formula  symmetry  case  functional  remark  result
amorphous SiO2/HfO2 stack with an oxide layer whose cations are 75% lead and 25% europium  -  -  ML-DFT-r2SCAN  a learned potential made the glass; this method failed a lab check; the HfO2 is largely crystalline  shift in threshold voltage -0.800 V
crystalline TiWN2 on amorphous HfSiO4 with 4.5 O/nm² between them  -  -  ML-DFT-r2SCAN  a learned potential made the glass; this method failed a lab check  WF_eff 5.24 eV
MoSeS (molybdenum sulfide selenide)  #186  V_Mo defect, at the allowed chemical potentials that minimize its formation energy  ML-r²SCAN+rVV10 with HSE06 band edges  further charges may be stable  ΔHf (EF = E_VBM + Eg/2) 4.05 eV
SnSi2S2  I41/amd  -  ML-r²SCAN+rVV10  without LO-TO splitting  top zone-centre optical mode 534 cm-1
Y13Al4Co3Au  #216  (110) facet  ML-DFT-r2SCAN  -  E_vac − EF 3.31 eV
BiInWO6  #33  -  ML-DFT-r2SCAN  -  hole eff. mass 2.35 mₑ
Sc3FeB6Ru2  #62  -  ML-DFT-r2SCAN  -  ωp 1.66 eV
ScNi2Ga on ZnO(000-1)  -  -  ML-r²SCAN with HSE06 band edges  this method failed a lab check  Schottky barrier height for electrons -0.07 eV
Ba2GeO4  P21/c  N on Ge's site  ML-r²SCAN with HSE06 band edges  further charges may be stable  trap level Et − Ev (0/−) 3.38 eV
Sr (111)/α-cristobalite-type SiO2 (001)  -  -  ML-r²SCAN+rVV10 with HSE06 band edges  -  Schottky barrier height for electrons 2.23 eV
Na6ScTl2BiS13  P2/m  -  ML-r²SCAN+rVV10  without LO-TO splitting  top zone-centre optical mode 432 cm-1
monoclinic ZrS3 (001) grown on trigonal SrSb2O6 (11-20)  -  -  ML-r²SCAN+rVV10 with HSE06 band edges  -  valence band lineup (ZrS3 measured from SrSb2O6) 1.86 eV
film of WB on AlSb (001)  -  -  ML-r²SCAN with HSE06 band edges  this method failed a lab check  Schottky barrier height for electrons 0.93 eV
Y3Sc9B4C12  #189  -  ML-r²SCAN+rVV10  -  K0 150 GPa
Cs4KI5  #139  -  ML-r²SCAN+rVV10  -  K0 11.5 GPa
As4MoS8  #194  -  ML-DFT-r2SCAN  -  K0 22.0 GPa
Y3ZnN  #221  -  ML-DFT-r2SCAN  -  ρ(300 K) 74 μΩ·cm
a-Ge15Se32S53  -  -  ML-r²SCAN+rVV10  a learned potential made the glass  elastic modulus 11.1 GPa
film of cubic LaTe (100) on cubic SrTiO3 (100)  -  -  ML-r²SCAN+rVV10  this method failed a lab check  W_sep 1.45 J/m^2
amorphous Y47Si39Zr14 oxynitride with 50% N  -  -  ML-r²SCAN with HSE06's shift  a learned potential made the glass; this method failed a lab check  estimated Tauc optical gap 3.67 eV
PtW/a-HfO2 interface  -  -  ML-DFT-r2SCAN  a learned potential made the glass  unrelaxed work of separation 2.36 J/m^2
SrTi2N3  #71  (001) facet  ML-DFT-r2SCAN  -  E_vac − EF 1.91 eV
Rh3PdP8  #10  -  ML-DFT-HSE06  -  estimated band gap 0.00 eV
La3Bi5O8I4Cl4  Cmm2  -  ML-DFT-r2SCAN  -  ion-clamped dielectric constant (r²SCAN) 5.41
amorphous Hf62Al30Ca8 oxynitride with 50% N  -  -  ML-r²SCAN with HSE06's shift  a learned potential made the glass; this method failed a lab check  estimated Tauc optical gap 3.48 eV
YZr3Ga3Rh3  #136  -  ML-DFT-r2SCAN  -  K0 138 GPa
YAuS2  #166  (01-12) facet, from the bulk band edges  ML-DFT-r2SCAN  -  VBM depth below vacuum 5.92 eV
BAsO3  #146  (11-20) facet  ML-DFT-r2SCAN  -  surface energy σ 0.37 J/m^2
film of cubic ZnSe (110) on tetragonal Cu2CdSnS4 (001), coincidence cell 2  -  -  ML-r²SCAN+rVV10  this method failed a lab check  W_sep 0.35 J/m^2
Ba2AsF  #166  (0001) facet, from the bulk band edges  ML-DFT-HSE06  -  VBM depth below vacuum 3.01 eV
Cu2MoO3  #71  (103) facet  ML-DFT-PBEsol  -  E_vac − EF 4.65 eV
Ir5CO5  #12  -  ML-DFT-r2SCAN  -  ωp 3.39 eV